formula & space group & functional & B$_0$ [GPa] \\
\hline
Mg$_2$InRuO$_6$ & No. 146 & ML-r2SCAN+U & 170 \\